Estimated by a model fitted to DFT

Task: estimate the ML-predicted r2SCAN+rVV10 result for the As2O5(100)/SnF3(100) interface.
Answer: work of separation 0.93 J m⁻²

Q: What does ML-predicted r2SCAN+rVV10 give for Pm-3m RuAl(100) on Pm-3m LaB6(111)?
A: The work of separation is 3.95 J m⁻².

Q: What does ML-predicted r2SCAN+rVV10 give for the MnIr(110)/K3AuO(110) interface (remark: this method failed a lab check: work of separation)?
A: The work of separation is 0.63 J m⁻².

Task: estimate the ML-predicted r2SCAN+rVV10 result for the Hf(0001)–α-cristobalite-type SiO2(001) interface (remark: this method failed a lab check: a work of adhesion's change between two substrates).
Answer: work of separation 3.09 J m⁻²

Task: estimate the ML-predicted r2SCAN+rVV10 result for P43212 Cu2S(101) on Pm-3m ScF3(110).
Answer: work of separation 0.39 J m⁻²

Task: estimate the ML-predicted r2SCAN+rVV10 result for Im-3m Na(110) on Fm-3m CoSi2(110).
Answer: work of separation 1.58 J m⁻²

Task: estimate the ML-predicted r2SCAN+rVV10 result for the Ni5Ge3(100)/YPO4(100) interface (remark: this method failed a lab check: work of separation).
Answer: work of separation 0.88 J m⁻²

Q: What does ML-predicted r2SCAN+rVV10 give for the Cu2GeSe3(010)/HfGeTe4(010) interface?
A: The work of separation is 0.34 J m⁻².

Q: What does ML-predicted r2SCAN+rVV10 give for Fd-3m Bi2Ir2O7(100) on Fm-3m InTe(100)?
A: The work of separation is 1.38 J m⁻².

Task: estimate the ML-predicted r2SCAN+rVV10 result for the Ru(10-10)/Ge(100) interface (remark: this method failed a lab check: work of separation).
Answer: work of separation 3.62 J m⁻²

Q: What does ML-predicted r2SCAN+rVV10 give for P63/mmc PtSb(10-11) on Fm-3m Al(110)?
A: The work of separation is 2.92 J m⁻².

Q: What does ML-predicted r2SCAN+rVV10 give for the ZnCN2(110)/CuScO2(11-22) interface?
A: The work of separation is 1.32 J m⁻².

Task: estimate the ML-predicted r2SCAN+rVV10 result for the CaF2(111)/InSe(0001) [P-6m2] interface.
Answer: work of separation 0.31 J m⁻²

Task: estimate the ML-predicted r2SCAN+rVV10 result for the HoHg(100)/LaRu2(100) interface.
Answer: work of separation 3.38 J m⁻²

Q: What does ML-predicted r2SCAN+rVV10 give for the RuO2(110)/PbCl2(100) interface (remark: this method failed a lab check: work of separation)?
A: The work of separation is 0.89 J m⁻².

Task: estimate the ML-predicted r2SCAN+rVV10 result for the TaIr3(111)/Pm(0001) interface.
Answer: work of separation 3.8 J m⁻²